1. C (0001) (graphite structure)/Ga (010) interface: ML-r²SCAN+rVV10 (remark: this method failed a lab check) work of separation W_sep 0.33 J/m2
2. Mg₅Al₂Co₆ intermetallic in Pbam, (201) slab: ML-r2SCAN surface formation energy 1.45 J/m2
3. Fm-3m KF(100) on Fm-3m SrS(100): ML-r²SCAN+rVV10 with HSE06 band edges VBO (film relative to the substrate) -4.36 eV
4. MgO/In₀.₃₁₂₅Ga₀.₆₈₇₅As heterostructure grown on InP(110): ML-HSE06 + spin-orbit coupling (remark: this method failed a lab check) VBO (first layer relative to the second layer) -1.62 eV
5. yttrium gold antimonide Y₃Au₃Sb₄ in I4̄3d, Ba_Au: ML-r²SCAN with HSE06 band edges (remark: further charges may be stable) (+/0) defect level above the top of the valence band 0.92 eV
6. AlB₂ (101̄2) (P6/mmm)/NaBr (110) (Fm3̄m) interface: ML-r²SCAN+rVV10 (remark: this method failed a lab check) work of separation W_sep 0.44 J/m2
7. K₄Si₂SbTi in P23: ML-r²SCAN+rVV10 hole effective mass mh* 6.1 m0
8. W16Cu15Sb in Immm: ML-r2SCAN bulk elastic modulus 233 GPa
9. cesium lithium rhodium bromide Cs₂LiRhBr₆ in P3̄m1: ML-r²SCAN+rVV10 electron band mass 1.54 m0
10. Fe₂Li₄Si₃O₁₀ in P4₂/mnm: ML-r²SCAN+U electron band mass 0.79 m0
11. CaSbO₂Cl(010) surface in Cmcm, from the bulk band edges: ML-r2SCAN ionization energy 6.32 eV
12. C₁₂H₁₈N₄NiO₃ in Pm, temperature: 300: ML-r2SCAN lattice contribution to the thermal conductivity at 300 K (directional average, single isotope per element, r2SCAN + BTE) 1.60 W/mK
13. W3Se2S12 in P1: ML-r2SCAN hole effective mass mh* 2.47 m0
14. MgCO3 in R-3c, Al on Mg's site, in the growth that favours it most: ML-r²SCAN with HSE06 band edges (remark: further charges may be stable) defect formation energy E^f for a mid-gap Fermi level 0.61 eV
15. MgIr₂ contact to diamond (111): ML-r2SCAN specific interface energy γi 3.56 J/m2
16. titanium gallium silver carbide Ti₄Ga₂AgC in P6₃/mmc: ML-r2SCAN plasma frequency ωp 2.88 eV
17. TiTe₂/α-In₂Se₃ monolayer (tetrahedral In down) junction: ML-r²SCAN+rVV10 rigid work of separation 0.24 J/m2
18. cesium bismuth telluride CsBiTe₂ in I4/mcm, (101) slab: ML-r²SCAN+rVV10 surface formation energy 0.28 J/m2
19. Li₂SiO₃ (100) (lithium metasilicate structure)/Pb (111) interface: ML-r²SCAN+rVV10 (remark: this method failed a lab check) work of separation W_sep 0.30 J/m2
20. ordered CaSe₀.₅S₀.₅ in P4bm: ML-r2SCAN electron band mass 0.43 m0
21. lead lutetium oxide PbLuO₂ in R3̄m: ML-r2SCAN electron-phonon resistivity at 300 K 15.3 μΩ-cm
22. BaNbO₃ (100) (Pm3̄m) on top of AlO₂H (100) (Pnma): ML-r²SCAN+rVV10 with HSE06 band edges (remark: this method failed a lab check) Schottky barrier Φn 2.19 eV
23. Mn₃Cu₃Li₅GeO₁₂ in P1̄: ML-r²SCANh (remark: without LO-TO splitting) highest-frequency Γ mode without LO–TO splitting 699 cm-1
24. Hf in P6₃/mmc, gallium dissolved at low concentration: ML-r2SCAN impurity solution energy relative to its pure element -0.61 eV
25. V₃Sb contact to Ga₂AsP (110): ML-r2SCAN specific interface energy γi 0.84 J/m2
26. rubidium cadmium gold sulfide RbCdAuS₂ in Pcca, Vac_S: ML-r²SCAN+rVV10 with HSE06 band edges (remark: further charges may be stable) acceptor ionization energy (0/-) 2.71 eV
27. Ga₃CuP₂Te₂ in P4̄m2, P_Te: ML-r²SCAN+rVV10 with HSE06 band edges (remark: further charges may be stable) acceptor ionization energy (0/-) 0.08 eV
28. crystalline Ti₃AlC₄/Al₂O₃ gate stack, interfacial oxygen 4.5 nm⁻²: ML-r2SCAN (remark: a learned potential made the glass; this method failed a lab check) WF_eff 3.66 eV
29. Al₄Y₄Rb₄Se₇O₇ in P1̄: ML-r2SCAN electron band mass 0.71 m0
30. amorphous Ta0.9Ga0.1O2.4 on GaN: ML-r²SCAN with hybrid band edges (remark: a learned potential made the glass; this method failed a lab check) conduction band offset (CBO, the insulator minus the semiconductor) 1.31 eV
31. Ga2Ge in Cmce, (001) surface: ML-r²SCAN+rVV10 surface formation energy 0.75 J/m2
32. amorphous 77.3SiO₂-17.8La₂O₃-4.9Al₂O₃ (mol%): an ML model of a learned potential mass density (ρ) 3.55 g/cm^3